Values estimated by a neural network for materials that may not exist:

Bi₂O₃–PbO–Nb₂O₅–ZrO₂ glass (65.5 mol% Bi₂O₃, 17.2 mol% PbO, 6.9 mol% Nb₂O₅, 10.3 mol% ZrO₂); ML-r²SCAN+rVV10 (remark: a learned potential made the glass); formation energy: -1.62 eV/atom
cubic Te₂AuGa [Fm-3m]; ML-r2SCAN; energy of formation: -0.07 eV/atom
monoclinic NdSe₂ (100)/cubic SrTiO₃ (110) interface; ML-r²SCAN+rVV10 with HSE06 band edges (remark: 4f levels left out); valence offset (film less substrate): 2.66 eV
RuGa2Al4 [Cmcm], (010) surface; ML-r2SCAN; surface energy: 1.20 J/m2